Properties predicted by machine learning for real and hypothetical materials (not calculations)

Within ML-r²SCAN and HSE06, rhombohedral Gd2Mg3O9Tm2 (space group R3, no. 146) is found to have an absolute infrared intensity of the most intense band of 2525 km/mol.
Cr3AuSO3F4 (space group P3) was studied in ML-r²SCAN+rVV10 and r²SCAN, where its absolute infrared intensity of the most intense band equals 2257 km/mol.
monoclinic Ge2MgNa2S6 (space group Cc, no. 9) was studied in ML-DFT (r2SCAN), where its absolute infrared intensity of the most intense band equals 363 km/mol.
tetragonal Sc2Se2Te (space group I4/mmm, no. 139) was studied in ML-r²SCAN+rVV10 and r²SCAN, where its absolute infrared intensity of the most intense band equals 2181 km/mol.
orthorhombic InLiO4Sn (space group Pnma, no. 62) was studied in ML-DFT (r2SCAN), where its absolute infrared intensity of the most intense band equals 735 km/mol.
monoclinic Ba5Bi2Ir2O10Sr2 (space group C2/c, no. 15) was studied in ML-r²SCAN+rVV10 and r²SCAN, where its absolute infrared intensity of the most intense band equals 2270 km/mol.
tetragonal Mn2O2SeTeY2 (space group P4mm, no. 99) was studied in ML-DFT (r2SCAN), where its absolute infrared intensity of the most intense band equals 2160 km/mol.
Within ML-DFT (r2SCAN), Ba3Ce3Pt6O16 (space group Pbcm) is found to have an absolute infrared intensity of the most intense band of 2977 km/mol.
Within ML-DFT (r2SCAN), tetragonal BeMg3S4 (space group I-42m, no. 121) is found to have an absolute infrared intensity of the most intense band of 1154 km/mol.
Within ML-r²SCAN+rVV10 and r²SCAN, rhombohedral GaSiTe (space group R-3m, no. 166) is found to have an absolute infrared intensity of the most intense band of 172 km/mol.
Within ML-r²SCAN+rVV10 and r²SCAN, hexagonal In2STe (space group P-6m2, no. 187) is found to have an absolute infrared intensity of the most intense band of 527 km/mol.
Within ML-DFT (r2SCAN), orthorhombic BaBrO4SrV (space group Pbcm, no. 57) is found to have an absolute infrared intensity of the most intense band of 1114 km/mol.
orthorhombic O3Se (space group Ama2, no. 40) was studied in ML-r²SCAN+rVV10 and r²SCAN, where its absolute infrared intensity of the most intense band equals 578 km/mol.
Within ML-r²SCAN+rVV10 and r²SCAN, Ag3TaSe3Te (space group R3m) is found to have an absolute infrared intensity of the most intense band of 103 km/mol.
Within ML-DFT (r2SCAN), H2Li2SiO4 (space group P-1) is found to have an absolute infrared intensity of the most intense band of 1748 km/mol.
rhombohedral O6TeZn3 (space group R-3, no. 148) was studied in ML-r²SCAN+U and HSE06, where its absolute infrared intensity of the most intense band equals 1352 km/mol.
monoclinic BaCuO7P2 (space group P21/c, no. 14) was studied in ML-r²SCAN and HSE06, where its absolute infrared intensity of the most intense band equals 1130 km/mol.
monoclinic Ni2O3 (space group P2/c, no. 13) was studied in ML-r²SCAN and PBEsol+U, where its absolute infrared intensity of the most intense band equals 453 km/mol.
Within ML-DFT (r2SCAN), rhombohedral Br8Cs6Zn (space group R-3, no. 148) is found to have an absolute infrared intensity of the most intense band of 292 km/mol.
Within ML-DFT (r2SCAN), hexagonal C11H11N3O7 (space group P-6c2, no. 188) is found to have an absolute infrared intensity of the most intense band of 4946 km/mol.
Sr3Sc9Cr2B2O23 (space group Pmm2) was studied in ML-r²SCAN+U and HSE06, where its absolute infrared intensity of the most intense band equals 3837 km/mol.
Within ML-r²SCAN+U and HSE06, tetragonal CrFMnO3Zn (space group P4/nmm, no. 129) is found to have an absolute infrared intensity of the most intense band of 1406 km/mol.
Within ML-DFT (r2SCAN), ZrAsO4 (space group Cm) is found to have an absolute infrared intensity of the most intense band of 1323 km/mol.
Within ML-r²SCAN and HSE06, monoclinic Bi6IrO12 (space group C2, no. 5) is found to have an absolute infrared intensity of the most intense band of 3273 km/mol.